Estimates, from a fitted model

Columns: ML-estimated phononic thermal conductivity [W/m·K]; ML-estimated volume per atom V₀ [Å³]; ML-estimated bulk modulus K [GPa]; ML-estimated Debye temperature [K]; ML-estimated melting temperature T_m [K]
Cu0.5Rb0.5InTe2 is 0.73, 33.8, 22.0, 155, 950
K₃Sr₂Cd₄Sb₅ is 0.72, 31.8, 29.3, 181, 1100
YNi₀.₉Co₀.₁Sb is 3.53, 20.8, 96, 338, 1700
Tl0.9Ag0.1InTe2 is 0.344, 32.1, 21.9, 142, 940
Fe₀.₈Cr₀.₂As₂ is 6.1, 15.58, 126, 440, 1300
NbNiSn is 4.88, 17.20, 147, 322, 1500
TiIrSn is 8.3, 19.52, 149, 269, 1700
YCd₂Ge₂ is 2.66, 21.5, 69, 269, 1200